# Estimates from a network trained on simulations (not first-principles results)

Calculations on Al₇O₂F₁₇ (C2/c) with ML-HSE yield an estimated band gap of 7.65 eV. With ML-PBE0, we obtain for SrCaGeO₄ (P2₁2₁2₁) an estimated band gap of 6.43 eV. With ML-HSE, we obtain for Rb₂BiSbTe₄ (R3̄m) an estimated band gap of 1.21 eV. Calculations on nickel vanadium fluoride (NiV₂F₁₂) (P1̄) with ML-HSE yield an estimated band gap of 3.66 eV. With ML-HSE, we obtain for MgMn₃BiSb₃S₁₂ (R3) an estimated band gap of 0.71 eV. With ML-HSE, we obtain for Tl9B3P4Pb3S25 (R3m) an estimated band gap of 2.82 eV. With ML-GW (G₀W₀@r²SCAN), we obtain for sodium magnesium aluminum sulfide (NaMg₂AlS₄) (I4̄2m) an estimated band gap of 5.52 eV. With ML-HSE, we obtain for lithium aluminum chromium sulfide (LiAlCr₄S₈) (F4̄3m) an estimated band gap of 2.38 eV. Calculations on BaHf(PO₄)₂ (P3̄m1) with ML-HSE yield an estimated band gap of 6.14 eV. With ML-HSE, we obtain for sodium thallium fluoride (Na₃TlF₆) (R3̄) an estimated band gap of 5.59 eV. With ML-HSE, we obtain for RbGa₂Ba(BSe₃)₃ (P3̄1m) an estimated band gap of 2.65 eV. Calculations on calcium zinc manganese oxide (Ca₆ZnMnO₈) (P4/mmm) with ML-HSE yield an estimated band gap of 3.18 eV. With ML-HSE, we obtain for lanthanum rhodium gallium phosphide (LaRh₂GaP) (I4mm) an estimated band gap of 0.00 eV. With ML-HSE, we obtain for francium aluminum antimonide (Fr₃AlSb₂) (Ibam) an estimated band gap of 0.98 eV. Calculations on Hf₂B₂O₇ (P2₁/m) with ML-HSE yield an estimated band gap of 6.18 eV. With ML-HSEsol, we obtain for Li4MgPtS4 (C2/m) an estimated band gap of 2.25 eV. With ML-HSE, we obtain for Mg₄W₃Mo₂N₁₀H₂ (Cmcm) an estimated band gap of 1.32 eV. With ML-HSE, we obtain for Li₄Ac₃Cr₃RuO₂₀ (P1̄) an estimated band gap of 1.96 eV. Calculations on Y8NiO4S3 (R-3m) with ML-HSE yield an estimated band gap of 0.00 eV. Calculations on Sr3HfTh2S9 (P-1) with ML-HSE yield an estimated band gap of 2.86 eV. Calculations on ordered GaAs₀.₇₅Sb₀.₂₅ (Pmm2) with ML-DD-RSH-CAM with spin-orbit coupling yield an estimated band gap of 0.65 eV. Calculations on BaHf4S8 (R-3m) with ML-HSE yield an estimated band gap of 0.00 eV. With ML-G0W0 with spin-orbit coupling, we obtain for SrZn10Hg5S16 (P4/mbm) an estimated band gap of 2.22 eV. Calculations on C₃₁H₂₄N₉O (P1) with ML-HSE yield an estimated band gap of 1.56 eV.